compound; symmetry; case; method; remark; defect formation enthalpy with the Fermi energy at midgap [eV]
K2SrCeSe4; P2/m; N atom occupying a Se lattice site, at the chemical potential limit most favorable to the defect; ML-r2SCAN with HSE06 band edges; further charges may be stable; 2.66
KNaCe2Se4; P2/m; Se vacancy, at the chemical potential limit most favorable to the defect; ML-r2SCAN with HSE06 band edges; further charges may be stable; 0.96